Properties predicted by machine learning for known or invented materials (not simulated directly):

[ML-r2SCAN+rVV10] cubic ScF₃ (110) deposited on CsCl-type PrHg (100) (remark: this method failed a lab check): ideal work of separation = 1.64 J/m2
[ML-r²SCAN] (201̄) CuNb₂Ge₂ surface (space group #12): work function φ = 4.59 eV
[ML-r2SCAN+rVV10] Th₃Po₂As₄O (space group #38): formation energy per atom = -1.59 eV atom⁻¹
[ML-HSE06 + SOC] Ga₀.₃₁₂₅In₀.₆₈₇₅As/Al₀.₃₇₅In₀.₆₂₅P, coherently strained to (001)-oriented InP (remark: this method failed a lab check): conduction band discontinuity ΔE_c (positive if higher in In₀.₆₂₅Al₀.₃₇₅P) = 0.90 eV
[ML-r2SCAN+rVV10] Al (111) contact to ML Bi₂Se₃: ideal work of separation (unrelaxed) = 0.49 J/m2
[ML-r2SCAN+rVV10 with HSE06 band edges] Fm-3m Ag(111) on I41/amd GdVO4(100) (remark: this method failed a lab check; 4f levels left out): Schottky barrier Φ_n = 0.43 eV
[ML-r2SCAN+rVV10] amorphous Nb55Ti45 oxide (remark: a learned potential made the glass): modulus of elasticity = 88 GPa
[ML-r2SCAN+D3] a-Ge–Si–As–S (7 at.% Ge, 4 at.% Si, 43 at.% As and 46 at.% S) (remark: a learned potential made the glass): ΔE_form = -0.12 eV atom⁻¹
[ML-r2SCAN+rVV10] (011̄2) DyNaS₂ surface (space group #166), from the bulk band edges (remark: 4f levels left out): valence band maximum below the vacuum level = 5.79 eV
[ML-r²SCAN] a-SrSiScOx (Sr:Si:Sc = 45:39:16) (remark: a learned potential made the glass): predicted bandgap energy with band tails included = 4.26 eV
[ML-r2SCAN with HSE06's shift] a-Ga–W–Sb–S (28 at.% Ga, 24 at.% W, 32 at.% Sb and 16 at.% S) (remark: a learned potential made the glass; this method failed a lab check): predicted Tauc gap = 1.20 eV
[ML-r2SCAN+rVV10] (101̄) RbTeSe₃ surface (space group #14): valence band maximum below the vacuum level = 4.32 eV
[ML-r²SCAN] In₃Hf gate on amorphous Al₂O₃, with 2 interfacial O atoms per nm² (remark: a learned potential made the glass; this method failed a lab check): eWF = 4.22 eV
[ML-r²SCAN] (100) ZrCa₂O₄ surface (space group #227): valence band maximum below the vacuum level = 5.39 eV
[ML-r²SCAN] crystalline Ir₃Ni gate on amorphous ZrO₂ (remark: a learned potential made the glass): work of separation W_sep without relaxation = 1.50 J/m2
[ML-r2SCAN with HSE06's shift] a-TaZnNbOx (Ta:Zn:Nb = 41:34:25) (remark: a learned potential made the glass; this method failed a lab check): predicted Tauc gap = 4.41 eV
[ML-r²SCAN] Ta₂B/β-Ga₂O₃ (2̄01) Schottky junction: energy per unit interface area = -0.57 J/m2
[ML-r2SCAN+rVV10] P-6m2 MoP(10-10) on I4/mmm ZrAl3(101), fit 3 (remark: this method failed a lab check): ideal work of separation = 2.99 J/m2
[ML-r2SCAN+rVV10] KScTlBiSe8 (space group P1): effective hole mass = 1.17 m_e
[ML-r2SCAN with HSE06 band edges] TiMg₃BaN₄ (space group #8), Al substitutional on Mg, optimal growth conditions for forming the defect (remark: further charges may be stable): formation energy with the Fermi level at midgap = -0.32 eV
[ML-r2SCAN+rVV10 with HSE06 band edges] AlGaSb₂ (space group #115), Mg substitutional on Al (remark: further charges may be stable): acceptor ionization energy (0/-1) = 0.01 eV
[ML-HSE06 + SOC] In₀.₅Al₀.₁₈₇₅Ga₀.₃₁₂₅As/Cd₀.₈₇₅Mg₀.₁₂₅S₀.₈₁₂₅Te₀.₁₈₇₅, coherently strained to (001)-oriented InP (remark: this method failed a lab check): conduction band discontinuity ΔE_c (positive if higher in Cd₀.₈₇₅Mg₀.₁₂₅S₀.₈₁₂₅Te₀.₁₈₇₅) = -0.02 eV
[ML-r2SCAN+rVV10] In (101)–TiN (001) interface (remark: this method failed a lab check): ideal work of separation = 1.04 J/m2
[ML-r2SCAN with HSE06 band edges] Y2Au on CdSe(0001) (remark: this method failed a lab check): Schottky barrier Φ_n = -0.56 eV